Estimated by a model fitted to DFT

Pnnm CaBr2(110) on F-43m TmNiSb(110) by surrogate r2SCAN+rVV10 -> work of separation 0.74 J/m²
Li<sub>3</sub>NbO<sub>4</sub>(110) (I-43m) covered by Nb<sub>4</sub>O<sub>5</sub>(100) (P4<sub>2</sub>/nmc) by surrogate r2SCAN+rVV10 (remark: this method failed a lab check: work of separation) -> work of separation 1.69 J/m²
AlB<sub>2</sub>(10-11) (P6/mmm) covered by Fe(110) (Im-3m) by surrogate r2SCAN+rVV10 -> work of separation 4.54 J/m²
HgF<sub>2</sub>(110) (Fm-3m) covered by CoPt(100) (P4/mmm) by surrogate r2SCAN+rVV10 (remark: this method failed a lab check: work of separation) -> work of separation 2.45 J/m²